Machine-learning estimates for real and hypothetical materials:

Calculations on hexagonal Ru(10-11)/cubic InSb(110) with ML-r²SCAN+rVV10 with HSE06 band edges (remark: this method failed a lab check) yield a hole barrier height of 0.46 eV.
Calculations on cubic YZn(110)/hexagonal CdSe(11-20) with ML-r²SCAN+rVV10 with HSE06 band edges (remark: this method failed a lab check) yield a hole barrier height of 1.76 eV.
With ML-r²SCAN+rVV10 with HSE06 band edges, we obtain for cubic Ta(100)/hexagonal SrAgP(0001) (remark: this method failed a lab check) a hole barrier height of 0.13 eV.
With ML-r²SCAN+rVV10 with HSE06 band edges, we obtain for cubic TiN(100)/monoclinic La2SiO5(100) (remark: this method failed a lab check) a hole barrier height of 4.47 eV.
Calculations on hexagonal V2AlC(0001)/tetragonal SnF4(001) with ML-r²SCAN+rVV10 with HSE06 band edges (remark: this method failed a lab check) yield a hole barrier height of 5.51 eV.
With ML-r²SCAN+rVV10 with HSE06 band edges, we obtain for monoclinic NbAs2(20-1)/tetragonal LaSF(001) (remark: this method failed a lab check) a hole barrier height of 2.24 eV.
Calculations on TaAl(110) (P4/mmm)/rhombohedral La4Ti3O12(0001) with ML-r²SCAN+rVV10 with HSE06 band edges (remark: this method failed a lab check) yield a hole barrier height of 4.07 eV.
With ML-r²SCAN+rVV10 with HSE06 band edges, we obtain for hexagonal VP(10-10)/tetragonal Ba2HfS4(001) (remark: this method failed a lab check) a hole barrier height of 1.75 eV.
With ML-r²SCAN+rVV10 with HSE06 band edges, we obtain for R-3m Bi(01-12) on P42/ncm AuI(001), fit 2 (remark: this method failed a lab check) a hole barrier height of 1.13 eV.
With ML-r²SCAN+rVV10 with HSE06 band edges, we obtain for tetragonal Nb5Te4(110)/rhombohedral InSe(0001) (remark: this method failed a lab check) a hole barrier height of 1.36 eV.
Calculations on trigonal TiTe2(0001)/rhombohedral NaInS2(10-14) with ML-r²SCAN+rVV10 with HSE06 band edges (remark: this method failed a lab check) yield a hole barrier height of 1.11 eV.
With ML-r²SCAN+rVV10 with HSE06 band edges, we obtain for tetragonal NbAs(001)/cubic Gd2O3(110) (remark: this method failed a lab check; 4f levels left out) a hole barrier height of 4.18 eV.
Calculations on cubic HfIr3(111)/cubic KF(100) with ML-r²SCAN+rVV10 with HSE06 band edges (remark: this method failed a lab check) yield a hole barrier height of 6.28 eV.
Calculations on cubic TiN(100)/cubic CdS(111)A, fit 3 with ML-r²SCAN+rVV10 with HSE06 band edges (remark: this method failed a lab check) yield a hole barrier height of 2.23 eV.
With ML-r²SCAN+rVV10 with HSE06 band edges, we obtain for trigonal NiTe2(0001)/orthorhombic SrIn2O4(100), fit 2 (remark: this method failed a lab check) a hole barrier height of 2.55 eV.
Calculations on tetragonal NbRu(101)/orthorhombic BaZnF4(010) with ML-r²SCAN+rVV10 with HSE06 band edges (remark: this method failed a lab check) yield a hole barrier height of 6.22 eV.
Calculations on hexagonal Ti(10-10)/tetragonal Ba4Sb2O(001) with ML-r²SCAN+rVV10 with HSE06 band edges (remark: this method failed a lab check) yield a hole barrier height of 0.96 eV.
With ML-r²SCAN+rVV10 with HSE06 band edges, we obtain for cubic HfC(100)/orthorhombic FeSe2(010) (remark: this method failed a lab check) a hole barrier height of 0.77 eV.
Calculations on hexagonal LaCu2(10-11)/orthorhombic Sb2S3(100) with ML-r²SCAN+rVV10 with HSE06 band edges (remark: this method failed a lab check) yield a hole barrier height of 1.39 eV.
Calculations on orthorhombic Mo2C(010)/cubic HfO2(111) with ML-r²SCAN+rVV10 with HSE06 band edges (remark: this method failed a lab check) yield a hole barrier height of 3.64 eV.
Calculations on cubic Au(110)/orthorhombic InVO4(001) with ML-r²SCAN+rVV10 with HSE06 band edges (remark: this method failed a lab check) yield a hole barrier height of 2.41 eV.
Calculations on cubic HoTl(110)/monoclinic HfZrO4(001) [ferroelectric hafnia (100)] with ML-r²SCAN+rVV10 with HSE06 band edges (remark: this method failed a lab check; 4f levels left out) yield a hole barrier height of 4.67 eV.
Calculations on hexagonal C(0001)/tetragonal LaOCl(001), fit 2 with ML-r²SCAN+rVV10 with HSE06 band edges (remark: this method failed a lab check) yield a hole barrier height of 3.61 eV.
With ML-r²SCAN+rVV10 with HSE06 band edges, we obtain for cubic PrMg(100)/4H SiC(10-10) (remark: this method failed a lab check; 4f levels left out) a hole barrier height of 1.44 eV.
Calculations on Fd-3m LaMg2(111) on Immm Sr2PdO3(001), fit 2 with ML-r²SCAN+rVV10 with HSE06 band edges (remark: this method failed a lab check) yield a hole barrier height of 1.67 eV.
Calculations on trigonal Ta2N(0001)/orthorhombic SrHfO3(001) with ML-r²SCAN+rVV10 with HSE06 band edges (remark: this method failed a lab check) yield a hole barrier height of 4.55 eV.
With ML-r²SCAN+rVV10 with HSE06 band edges, we obtain for cubic HfIr3(100)/4H SiC(11-20) (remark: this method failed a lab check) a hole barrier height of 1.48 eV.
With ML-r²SCAN+rVV10 with HSE06 band edges, we obtain for hexagonal NbN(10-10)/orthorhombic Cu2MgSiSe4(110) (remark: this method failed a lab check) a hole barrier height of 0.47 eV.
Calculations on hexagonal AuSn(10-11)/cubic Rb2O(111) with ML-r²SCAN+rVV10 with HSE06 band edges (remark: this method failed a lab check) yield a hole barrier height of 0.97 eV.
With ML-r²SCAN+rVV10 with HSE06 band edges, we obtain for cubic NbN(100)/rhombohedral CaCO3(0001) (remark: this method failed a lab check) a hole barrier height of 4.85 eV.
Calculations on hexagonal MnAs(10-10)/tetragonal MgGeAs2(100) with ML-r²SCAN+rVV10 with HSE06 band edges (remark: this method failed a lab check) yield a hole barrier height of 0.55 eV.
Calculations on cubic LaTe(100)/tetragonal CuInSe2(110) with ML-r²SCAN+rVV10 with HSE06 band edges (remark: this method failed a lab check) yield a hole barrier height of 0.90 eV.